# Output of a DFT surrogate for known or invented materials

With ML-r2SCAN+rVV10, we obtain for amorphous Ni54Si46 oxide (remark: a learned potential made the glass) a formation energy relative to the pure elements of -2.42 eV atom⁻¹.
Calculations on a (100)-oriented surface of Pd2RbPo3 in Cmcm, #63 with ML-r2SCAN yield a surface energy of 0.21 J/m2.
Calculations on the (001) surface of BaFeBP2O9 in P-1 with ML-r2SCAN+U yield an IP of 6.90 eV.
With ML-r2SCAN with hybrid band edges, we obtain for a film of Ge0.6Ga0.4O1.8 on GaN (remark: a learned potential made the glass; this method failed a lab check) a conduction-band offset ΔE_c (Ge0.6Ga0.4O1.8 relative to GaN) of 0.82 eV.
With ML-r2SCAN, we obtain for IrTi3C4 in R-3m, #166 a plasma energy ħω_p of 3.69 eV.
Calculations on AgY4Si3As2 in R-3m, #166 with ML-r2SCAN yield a predicted E_gap of 0.00 eV.
Calculations on NiBa4O5 in Immm, #71 with ML-HSE06 yield an optical permittivity ε_opt of 4.01.
With an ML model of the study of adsorption in HSE06 (starting from r2SCAN's structures), we obtain for a (001)-oriented surface of Ga2Y8P in C2/m, #12 a ΔE_ads(OH) at the HSE06 level of -2.72 eV.
With ML-r2SCAN+rVV10 with HSE06 band edges, we obtain for Ca3BiN(100) deposited on Ca2Ta2O7(110), coincidence cell 3 a valence band offset of Ca3BiN with respect to Ca2Ta2O7 of 3.13 eV.
With ML-r2SCAN with HSE06's shift, we obtain for Sn35Te32Se33 glass (at.%) (remark: a learned potential made the glass; this method failed a lab check) a predicted optical band gap (Tauc) of 0.56 eV.
Calculations on Tl2Nb2HfCs4O6 in P21/c, #14 with ML-r2SCAN yield a predicted E_gap of 0.22 eV.
Calculations on I4/mmm MoSi2(001) on Pm-3m CsAu(110) with ML-r2SCAN+rVV10 with HSE06 band edges (remark: this method failed a lab check) yield an n-type Schottky barrier of 0.06 eV.
With ML-r2SCAN with HSE06 band edges, we obtain for Ti on As's site in Hf2RhIrAs2 in Pm (remark: further charges may be stable) a transition level ε(+1/0) measured from the VBM of 0.02 eV.
With ML-r2SCAN, we obtain for a (201)-oriented surface of Cu5CeSrAs2S10 in C2/m, #12 a surface energy of 0.35 J/m2.
Calculations on MgTe(10-10) deposited on BP(110) with ML-r2SCAN+rVV10 with HSE06 band edges yield a valence band offset of MgTe with respect to BP of -0.60 eV.
With ML-HSE06+D3, we obtain for Cu2Se3 in Cmc21, #36 a formation energy of -0.10 eV atom⁻¹.
Calculations on Mg_{La} in CoCdLa4Ba2S10 in P-1, #2 with ML-r2SCAN with HSE06 band edges (remark: further charges may be stable) yield a transition level ε(+1/0) measured from the VBM of 0.56 eV.
Calculations on W3Cr3NbMn4CeO24 in P-31c, #163 with ML-HSE06 yield an optical permittivity ε_opt of 5.59.
Calculations on a (21-1)-oriented surface of Pt6Fe2Al4O21 in P-1, #2 with an ML model of the study of adsorption in HSE06 (starting from r2SCAN's structures) yield a ΔE_ads(OH) at the HSE06 level of 0.51 eV.
With ML-r2SCAN+rVV10, we obtain for Bi4P6Se18 in P21/c, #14 an average electron effective mass of 0.91 mₑ.
With ML-r2SCAN, we obtain for Ca4Ga5As in Amm2 a bulk modulus of 49.2 GPa.
Calculations on an Al0.8125In0.1875As/GaSb0.375As0.625 heterostructure on InAs0.3125P0.6875(110) with ML-HSE06+SOC (remark: this method failed a lab check) yield a valence band offset of In0.1875Al0.8125As with respect to GaAs0.625Sb0.375 of -0.71 eV.
Calculations on a Sn0.125Ge0.875/Ge0.65625Si0.34375 heterostructure on Si0.9375Ge0.0625(001) with ML-HSE06+SOC (remark: this method failed a lab check) yield a valence band offset of Ge0.875Sn0.125 with respect to Si0.34375Ge0.65625 of 0.63 eV.
Calculations on Li4CuTl10O20H4 in Pnc2, #30 with ML-r2SCAN yield a predicted E_gap of 0.07 eV.